Properties predicted by machine learning

Calculations on NaU(SO4)2·H2O in #154 with ML-r²SCAN+U yield an electron band mass of 9 m_0.
Calculations on C8H13I2ClO in #63 with ML-r²SCAN+rVV10 yield an electron band mass of 3 m_0.
Calculations on BaCo3O6 in #12 with ML-r²SCAN+U yield an electron band mass of 7 m_0.
Calculations on BiB3S6 in P21/m with ML-r²SCAN+rVV10 yield an electron band mass of 0.8 m_0.
With ML-r²SCAN+rVV10, we obtain for Cs2Y2US6 in C2/m an electron band mass of 9 m_0.
With ML-DFT (r2SCAN), we obtain for CsNaPt2I2O12 in P-1 an electron band mass of 3 m_0.
With ML-DFT (r2SCAN), we obtain for SnCeF7 in #11 an electron band mass of 4 m_0.
With ML-DFT (r2SCAN), we obtain for Na3LiZnAgF9 in P3m1 an electron band mass of 5 m_0.
With ML-DFT (r2SCAN), we obtain for CaSiPa2O8 in Cmmm an electron band mass of 12 m_0.
Calculations on Lu6CoBr10 in P-1 with ML-r²SCAN+rVV10 yield an electron band mass of 12 m_0.
Calculations on Rb2YSbS4 in #166 with ML-DFT (r2SCAN) yield an electron band mass of 0.4 m_0.
Calculations on Mg25Al2O28 in C2/m with ML-r²SCAN+U yield an electron band mass of 0.4 m_0.
Calculations on Ga(SeO4)F in #2 with ML-DFT (r2SCAN) yield an electron band mass of 0.5 m_0.
With ML-r²SCAN+rVV10, we obtain for C4H3N3O4Zn in #115 an electron band mass of 6 m_0.
Calculations on Rb4Mg2PbSn in #38 with ML-DFT (r2SCAN) yield an electron band mass of 0.23 m_0.
With ML-r²SCAN+rVV10, we obtain for Ce3I3Br2ClF3 in #143 an electron band mass of 36 m_0.
Calculations on At2Pb3ICl6 in #2 with ML-r²SCAN+rVV10 yield an electron band mass of 4 m_0.
With ML-r²SCAN+rVV10, we obtain for Rb2MgPu2S6 in C2/m an electron band mass of 12 m_0.
With ML-DFT (r2SCAN), we obtain for Tl4W2SO7 in #5 an electron band mass of 1.2 m_0.
With ML-DFT (r2SCAN), we obtain for Rb2Be(C2O4)2 in #62 an electron band mass of 10 m_0.
Calculations on K2MoF6 in #12 with ML-r²SCAN+U yield an electron band mass of 18 m_0.
Calculations on Mg4Si7O18 in #66 with ML-DFT (r2SCAN) yield an electron band mass of 0.5 m_0.
With ML-r²SCAN+rVV10, we obtain for Cs2HgSiTe4 in #70 an electron band mass of 0.6 m_0.
With ML-r²SCAN+rVV10, we obtain for C12H16N2O4Tc in #5 an electron band mass of 19 m_0.
Calculations on Cr11MoO36 in #47 with ML-DFT (r2SCAN) yield an electron band mass of 4 m_0.
With ML-r²SCAN+rVV10, we obtain for Bi2MgTiO6 in P21/c an electron band mass of 1.0 m_0.
Calculations on SrHfV2O8 in #164 with ML-DFT (r2SCAN) yield an electron band mass of 1.4 m_0.
Calculations on CeCuMgS3 in #11 with ML-DFT (r2SCAN) yield an electron band mass of 0.9 m_0.
Calculations on In2Zr3OF12 in #166 with ML-DFT (r2SCAN) yield an electron band mass of 12 m_0.
Calculations on AgTaO2(SeO3) in #57 with ML-DFT (r2SCAN) yield an electron band mass of 1.0 m_0.
Calculations on ordered Fr2K1.5Rb0.5LiH5 in #2 with ML-r²SCAN+rVV10 yield an electron band mass of 0.6 m_0.
With ML-DFT (r2SCAN), we obtain for lanthanum arsenate in #141 an electron band mass of 0.6 m_0.